Values estimated by a neural network (not first-principles results):

When triclinic CuBaN6 (P-1) is calculated with ML-r2SCAN+U shifted to the HSE06 gap, the optical absorption coefficient for vertical transitions at a wavelength of 589 nm is 0.3 per μm.
We ran ML-r2SCAN+rVV10 shifted to the HSE06 gap on monoclinic C15H20Cl2NIn (P21/m) and found that its optical absorption coefficient for vertical transitions at a wavelength of 589 nm is 0.0 per μm.
When orthorhombic Al4Te3 (Pnnm) is calculated with ML-r2SCAN+rVV10 shifted to the HSE06 gap, the optical absorption coefficient for vertical transitions at a wavelength of 589 nm is 13.3 per μm.
When monoclinic UCa2Tl3S6 (C2/m) is calculated with ML-r2SCAN+rVV10 shifted to the HSE06 gap, the optical absorption coefficient for vertical transitions at a wavelength of 589 nm is 0.0 per μm.
We ran ML-r2SCAN shifted to the HSE06 gap with spin–orbit coupling on rhombohedral Al2TlCsCl8 (R-3) and found that its optical absorption coefficient for vertical transitions at a wavelength of 589 nm is 0.0 per μm.
When Bi6SnO10 (R-3m) is calculated with ML-r2SCAN+rVV10 shifted to the HSE06 gap, the optical absorption coefficient for vertical transitions at a wavelength of 589 nm is 0.1 per μm.
When triclinic Mn10H8BCl2N2 (P-1) is calculated with ML-r2SCAN+rVV10 shifted to the HSE06 gap, the optical absorption coefficient for vertical transitions at a wavelength of 589 nm is 4.2 per μm.
We ran ML-r2SCAN shifted to the HSE06 gap on PbSnW2O8 (C2) and found that its optical absorption coefficient for vertical transitions at a wavelength of 589 nm is 0.0 per μm.
We ran ML-r2SCAN shifted to the HSE06 gap on orthorhombic HgIn2Cs2P4O13 (P212121) and found that its optical absorption coefficient for vertical transitions at a wavelength of 589 nm is 0.0 per μm.
When monoclinic Co7TaNaRb6O13 (C2/m) is calculated with ML-r2SCAN+U shifted to the HSE06 gap, the optical absorption coefficient for vertical transitions at a wavelength of 589 nm is 0.0 per μm.
We ran ML-r2SCAN shifted to the HSE06 gap on tetragonal MoPaLi2O6 (I4/mmm) and found that its optical absorption coefficient for vertical transitions at a wavelength of 589 nm is 2.6 per μm.
When Na2OBrF (Cmme) is calculated with ML-r2SCAN shifted to the HSE06 gap, the optical absorption coefficient for vertical transitions at a wavelength of 589 nm is 0.0 per μm.